Every entry in this file is a machine-learned estimate of what the listed functional would return, not a calculated or measured result. Some random noise has been added.

The estimated r2SCAN data give the relaxed work of separation (cost per unit area of detaching the film, with the impurity on the more favourable face) for the nickel (001)/rock salt-type vanadium carbide (001) interface with 0.62 ML of N (remark: not checked against measurements) as 1.1 J m-2.
Q: What is the estimated r2SCAN+rVV10 relaxed work of adhesion for the copper (111)/shcherbinaite-type vanadium pentoxide (001) boundary decorated with N at 0.79 monolayer coverage (remark: this method failed a lab check: a work of adhesion's change between two substrates)? A: 0.2 J m-2.
The estimated r2SCAN+rVV10 relaxed separation work for platinum (001) deposited over a sheet density of 4.6e14 F atoms per cm² on paratellurite-type tellurium dioxide (101) (remark: this method failed a lab check: a work of adhesion's change between two substrates) is 0.74 J m-2.
With estimated r2SCAN, the work of separation (relaxed, with the impurity staying on whichever surface gives the lower energy) for Ga-terminated 211 MAX-type Ti2GaC (0001) covered first with S at a coverage of 0.30 ML and then with tin (100) (remark: not checked against measurements) is about 0.4 J m-2.
The relaxed work of adhesion that estimated r2SCAN+rVV10 assigns to a layer of sodium (110) on a substrate of Ti-terminated Mn5Si3-type pentatitanium trisilicide (10-11) with F at a coverage of 0.60 ML sandwiched between them (remark: this method has passed no lab check, and failed one on pairs that react) is 1.0 J m-2.
